Estimated by a model fitted to DFT

[ML-estimated HSE06] diamond cubic silicon (#227), Ge on a lattice site adjacent to Re on a lattice site (GeSi–ReSi): pair binding energy for neutral pair from neutral constituents (positive means attraction) = 0.02 eV
[ML-predicted HSE06] monoclinic hafnium oxide (#14), Al on the Hf site adjacent to Sr on the Hf site (AlHf–SrHf): pair binding energy for neutral pair from neutral constituents (positive means attraction) = 1.73 eV
[ML-estimated HSE06] low quartz (silica), interstitial Cu adjacent to an O self-interstitial (Cu_i–O_i): pair binding energy for (Cu_i–O_i)^3- from Cu_i^- + O_i^2- (positive means attraction) = -0.59 eV